Machine-learning estimates, not calculations

[ML-predicted DFT-r2SCAN] orthorhombic yttrium trifluoride (#62), interstitial boron diffusion, singly negative: migration barrier = 1.07 eV